These calculated values have been blurred a little, so none is exact.

At the approximate r2SCAN level, the E_mig within the (0 0 1) plane for Sbᵢ diffusion in rutile titania (q = +5) (remark: r2SCAN's barrier changed by -0.58 eV from the smaller supercell to the larger, so it may not be converged in the cell's size) is about 1.43 eV.
The approximate r2SCAN+rVV10 data give the work of separation W_sep for FeNi₃(110) (Pm3̄m)/BeSe(110) (F4̄3m) (remark: this method failed a lab check: work of separation) as 1.60 J m⁻².
The approximate HSE06 value of the E(solute at interface) − E(solute in bulk In₀.₅Ga₀.₅P) for O in place of As or P at the interface of In0.5Ga0.5P on GaAs(001) (1.56×10¹⁴ per cm²) is about -0.08 eV.
Question: For ML PbI₂/TiN(100), what is the unrelaxed work of adhesion in approximate r2SCAN+rVV10? Answer: 0.66 J m⁻².
We report the approximate HSE06 pair binding energy (neutral pair from neutral constituents, > 0 is attractive) for the O-H pair (O_N–Hᵢ) in β-silicon nitride (remark: the host may rearrange around O_N–H_i(0); the host may rearrange around O_N(0)) as about 4.38 eV.
Our approximate PBE0 estimate of the pair binding energy ((Nb_Zr–Oᵢ)⁻² from Nb_Zr⁰ + Oᵢ⁻², > 0 is attractive) for the Nb-O pair (Nb_Zr–Oᵢ) in monoclinic zirconium oxide (P2₁/c, monoclinic) is 0.2 eV.
The CBO (MoO₃ relative to CuAlTe₂) obtained with approximate r2SCAN+rVV10 with HSE06 band edges for the MoO₃(100) (Pnma)/CuAlTe₂(001) (I4̄2d) heterojunction is -0.82 eV.
